Surrogate-model predictions

| Compound | Space group | Case | Theory | Remark | Result |
|---|---|---|---|---|---|
| ferroelectric orthorhombic HfO$_2$ | - | complex formed by interstitial O and P replacing Hf | ML-predicted DFT-HSE06 | shallow levels aren't counted | transition level ε(-/3-) measured from the VBM 4.5 eV |
| 4H-SiC | P6$_3$mc, No. 186 | complex formed by O replacing C and Cl replacing C | surrogate DFT-HSE06 | shallow levels aren't counted | transition level ε(2+/+) measured from the VBM 2.06 eV |